Approximate values: calculated results with some random noise added.

Method: approximate DFT-HSE06; property: metastable transition level below conduction band (+2/+1); structure: the complex formed by interstitial F and S on the O site (F_i–S_O) in quartz (silicon(IV) oxide) (P3_221); value: 7.7 eV.
Density functional theory with approximate DFT-r2SCAN puts the free energy of segregation to grain boundaries for Ir solute in hcp Co at 750 K at about -0.2 eV.
Next is a Σ19(331) grain boundary in Rh with S in hole 1 and N for its roomy atom, where approximate HSE06 (Ansatz, on a learned potential's structure, coarse mesh) puts the segregation energy per defect at about -1.04 eV.
If you need the segregation energy per defect for Mo Σ11(113) GB + C_i (site 1) + Mo vacancy (loose site), approximate LDA (Quantum ESPRESSO, on a learned potential's structure) gives -1.29 eV.
For the upper bound on the migration barrier (in all three dimensions) for Pt migration by the interstitial mechanism in YF3 (Pnma, orthorhombic, charge 0), the approximate DFT-r2SCAN value is about 1.92 eV.
For the complex formed by N on the O site and Hf on the Al site (NO–HfAl) in θ-aluminum(III) oxide (C2/m), approximate DFT-HSE06 gives the transition level below conduction band (+2/+1) as 5.97 eV.
Checked the approximate DFT-r2SCAN lowest energy found relative to the nearest pair (charge 0, 4.3 Å apart) for the complex formed by Zr on the In site and N on the O site (ZrIn–NO) in c-diindium trioxide and got about -0.05 eV.
Density functional theory with approximate DFT-HSE06 puts the migration barrier (along [0 0 1]) for Ca migration by the interstitial mechanism in ZrSiO4 (I41/amd, zircon-type, charge +2) at about 0.09 eV.
Note on the complex formed by W on the Hf site and N on the O site (WHf–NO) in ordered Hf0.5Zr0.5O2 (Pc, an ordered alloy) (remark: a level of N_O–W_Hf may be missing): transition level above valence band (+1/0) with approximate DFT-r2SCAN is about 3.03 eV.
Approximate r²SCAN (Ansatz, on a learned potential's structure, coarse mesh) puts the segregation energy per defect for a Σ7(123) grain boundary in Cu with S in hole 3 and C for its tight atom, in a 2-fold cell at -0.70 eV.
The predicted electron barrier for the Mg/GaSb(110) interface (remark: this method failed a lab check: a barrier's change between two contacts on one III–V crystal; this method failed a lab check: a barrier's change between two nitrides or other such compounds on Si or Ge), using approximate r²SCAN with HSE06 band edges, is 0.45 eV.
